ML-r²SCAN gives pyrochlore Tm2Ti2O7 (temperature: 300 K) a kL (no isotope scattering) of 1.68 W/mK.
ML-r²SCAN predicts that LiTaIrAl (F-43m) (temperature: 300) has a Tr(κL)/3 of the isotopically pure material at 300 K (BTE, r2SCAN functional) of 28.8 W/mK.
ML-r²SCAN predicts that Sm3Ag3Sb4 (I-43d) (temperature: 300 K) has a kL (no isotope scattering) of 1.40 W/mK.
ML-r²SCAN gives Sc4Zr3O12 (R3) (temperature: 300) a Tr(κL)/3 of the isotopically pure material at 300 K (BTE, r2SCAN functional) of 3.21 W/mK.